# Estimates from a network trained on simulations (not calculations)

| Compound | Symmetry | Functional | Formation energy [eV/atom] |
|---|---|---|---|
| tetragonal HfNbSn | P4/nmm | ML-PBEsol | -0.30 |
| ZrTa3V8 | P3m1 | ML-r²SCAN | -0.02 |
| monoclinic As<sub>3</sub>Cl<sub>4</sub>GaS<sub>5</sub> | C2/c | ML-r²SCAN+rVV10 | -0.59 |
| monoclinic Ca<sub>2</sub>PtSn | P2<sub>1</sub>/m | ML-r²SCAN | -0.86 |